Q: What does ML-r²SCAN give for Ag<sub>2</sub>Hf<sub>3</sub>In<sub>3</sub> (space group Immm, #71)?
A: The incompressibility K is 106 GPa.